This document contains no calculations or measurements, only machine-learned estimates of what each named method would give. Some random noise has been added.

Question: For the interface between K(110) and calcium hexaboride-type YB6(111) containing C at an areal density of 6.2 nm^-2 (remark: not checked against measurements), what is the relaxed adhesion energy (work per area to split the interface, minimized over which surface keeps the impurity) in ML-predicted r2SCAN? Answer: about 0.45 J/m2.
ML-predicted r2SCAN puts the interfacial work of separation (both surfaces relaxed, impurity retained by the one that binds it more strongly) for Pt(111) on IrO2(110) (rutile structure) with a sheet density of 1.4e15 Al atoms per cm² between them (remark: not checked against measurements) at 3.2 J/m2.
Method: ML-predicted r2SCAN+rVV10; property: relaxed interfacial work of separation; structure: the Cu(111)/TiSi-ended Ti5Si3(10-11) (Mn5Si3 structure) boundary decorated with 2.5 atoms of H per square nanometre (remark: this method has passed no lab check, and failed one on pairs that react); value: 2.9 J/m².
According to ML-predicted r2SCAN+rVV10, the relaxed separation work for In(101) on 4H-type SiC(11-20) with 6.5e14 atoms/cm² of Cl where the two meet (remark: this method failed its lab check) equals 1.37 J/m2.
System: Co(0001) on Ti-ended tetragonal perovskite-type PbTiO3(100) with O at 1.5 atoms per nm² where the two meet (remark: this method failed a lab check: a work of adhesion's change between two substrates); functional: ML-predicted r2SCAN+rVV10; separation energy per unit area (after relaxation, impurity kept on the side that minimizes the energy): 1.1 J/m².
For Ni(001) in contact with lithium niobate-type LiTaO3(11-20) across an interface containing C at 3.7 atoms per nm² (remark: not checked against measurements), the ML-predicted r2SCAN work of adhesion (energy per area to part the interface into relaxed surfaces, leaving the impurity where the energy is lower) is about 0.8 J/m2.
The table lists the ML-predicted r2SCAN+rVV10 separation energy per unit area (after relaxation, impurity kept on the side that minimizes the energy) for a film of CuAu(101) on V2C(110) (ζ-Fe2N structure) with P at an areal density of 10.3 nm^-2 at the interface (remark: this method has passed no lab check, and failed one on pairs that react) as 1.7 J/m².
ML-predicted r2SCAN+rVV10 | an overlayer of Re(0001) on monoclinic tungsten trioxide-type WO3(010) with H at a dose of 2.7e14 cm^-2 at the buried interface (remark: this method failed a lab check: a work of adhesion's change between two substrates) | relaxed separation energy per unit area | about 0.9 J/m²
ML-predicted r2SCAN puts the work of separation (relaxed separated slabs minus the joined interface, per unit area, with the impurity on its preferred side) for Ag(111) on ζ-Fe2N-type W2C(111) with 7.1e14 atoms/cm² of O where the two meet (remark: not checked against measurements) at about 0.4 J/m2.
The ML-predicted r2SCAN+rVV10 relaxed adhesion energy (work per area to split the interface, minimized over which surface keeps the impurity) for NiAl(110) on CrB-type VB(101) with 13.3 atoms of F per square nanometre where the two meet (remark: this method has passed no lab check, and failed one on pairs that react) is 1.0 J/m2.
For the relaxed separation work (lower of the values for leaving the impurity on the film or on the substrate) of Tl(0001) on ruthenium diboride-type OsB2(110) with 4.5 atoms of B per square nanometre between them (remark: not checked against measurements), ML-predicted r2SCAN yields 1.0 J/m2.
Applied to W(110)/bixbyite-type Sc2O3(110) with N at a dose of 7.3e14 cm^-2 between film and substrate (remark: this method failed a lab check: a work of adhesion's change between two substrates), ML-predicted r2SCAN+rVV10 gives the work of separation (relaxed, with the impurity staying on whichever surface gives the lower energy) as about 1.3 J/m².
Checked the ML-predicted r2SCAN interfacial work of separation (both surfaces relaxed, impurity retained by the one that binds it more strongly) for an interface holding an amount of Al equivalent to 0.40 ML between Au(111) and monoclinic tungsten trioxide-type WO3(001) (remark: not checked against measurements) and got 1.1 J/m².
Going by ML-predicted r2SCAN, the relaxed separation work (lower of the values for leaving the impurity on the film or on the substrate) for the Pt(001)-on-monoclinic tungsten trioxide-type WO3(010) interface carrying C at 7.2 atoms per nm² (remark: not checked against measurements) should be about 0.1 J/m².
Entry for the CuPd(110)/rutile-type IrO2(100) junction incorporating a sheet density of 1.2e15 H atoms per cm² (remark: this method has passed no lab check, and failed one on pairs that react): ML-predicted r2SCAN+rVV10 impurity-modified work of separation = 1.81 J/m².
The work of separation (relaxed, with the impurity staying on whichever surface gives the lower energy) for Ca(111)/N-ended Ta2N(11-21) (ε-Fe2N structure) with 2.0e14 B atoms per square centimetre between film and substrate (remark: this method has passed no lab check, and failed one on pairs that react), according to ML-predicted r2SCAN+rVV10, is 2.23 J/m2.
The relaxed work of separation for the Nb(110)/Ta-ended CuAl2-type Ta2B(001) interface after the addition of 6.0e14 atoms/cm² of H (remark: this method has passed no lab check, and failed one on pairs that react), according to ML-predicted r2SCAN+rVV10, is 4.14 J/m2.
Evaluating the relaxed work of separation for the Ru(0001)/TiSi2(010) (C54 structure) boundary decorated with O at a coverage of 1/2 ML (remark: this method has passed no lab check, and failed one on pairs that react) with ML-predicted r2SCAN+rVV10 gives 2.3 J/m2.
